formula & symmetry & method & cohesive energy [eV atom⁻¹] \\
\hline
LaMg6Zn6 & Immm & ML-DFT (r2SCAN) & 1.95 \\
LiYSi & Pnma & ML-DFT (r2SCAN) & 4.10 \\
Rb3Nb5O14 & P31m & ML-DFT (r2SCAN) & 6.16 \\
Ca4PSn3 & P4/mmm & ML-DFT (r2SCAN) & 3.47 \\